Calculated results with some random noise added

Formula, Symmetry, System, Theory, Remark, Result
orthorhombic Si2N2O, -, "+1 state of interstitial Pd, unpaired electrons: 1", approximate r2SCAN, -, energy barrier for diffusion (excluding formation) (along [0 0 1]) 0.57 eV
Rh, -, "N in interstitial configuration, fcc", approximate r2SCAN, -, kinetic barrier to long-range diffusion (in all three dimensions) 1.03 eV
monoclinic ZrO2, -, vacancy on the O sublattice immediately neighbouring one C atom in place of a host O atom, approximate HSE06, -, binding energy for all-neutral constituents 3.99 eV
"hafnon, HfSiO4", -, substitutional N on the O site immediately neighbouring substitutional Si on the Hf site, approximate HSE06, N_O–Si_Hf(+4) may not be converged, fixed-charge binding energy (q = +4) 3.9 eV
"Hf0.5Zr0.5O2 in hafnia's polar orthorhombic form, with Hf and Zr in alternate (001) planes", -, N substituting for O in the first coordination shell of Al substituting for Hf, approximate HSE06, the host may rearrange around Al_Hf–N_O(+6); Al_Hf–N_O(+6) may not be converged; Al_Hf–N_O(+4) has rearranged away from the named sites, transition level for +6/+4 relative to the VBM 0.55 eV
bixbyite In2O3, -, C substituting for O beside a C atom occupying an O site, approximate HSE06, a level of C_O–C_O may be missing, energy gain upon C_O(+2) + C_O(+2) + 2 e⁻ → C_O–C_O(+2) 5.3 eV
alpha-Al2O3, R-3c, Ca on the Al sublattice adjacent to La at a site normally held by Al, approximate HSE06, -, binding energy (positive if they attract) (between neutral defects) 0.61 eV
wurtzite GaN, P63mc, S on N's site next to a vacancy of N, approximate HSE06, -, energy gain upon S_N(+1) + v_N(-1) → S_N–v_N(0) 1.44 eV
LiTaO3, R3c, "He on interstitial sites [0], rhombohedral", approximate r2SCAN, -, energy barrier for diffusion (excluding formation) (in all three dimensions) 1.11 eV
zinc-blende AlAs, -, nearest-neighbor pair of a missing arsenic atom and a tellurium atom occupying an arsenic site, approximate HSE06, the host may rearrange around Te_As–v_As(-1); Te_As–v_As can rearrange into a lower defect, pair binding energy (Te_As(+1) + v_As(-1) + e⁻ → Te_As–v_As(-1)) 0.89 eV
"crystalline InGaZnO4, with Ga and Zn ordered in rows", -, nearest-neighbour pair of one Sn atom in place of a host In atom and Si substituting for Ga, approximate HSE06, -, pair binding energy at total charge +2 -0.27 eV
zinc-blende CdTe, F-43m, V_Cd vacancy beside In substituting for Cd, approximate HSE06, -, binding energy for E_F pinned at the valence band's top 0.58 eV